CaCuAg intermetallic [P21/c, no. 14] | ML-DFT (r2SCAN) | modulus of rigidity: 20 GPa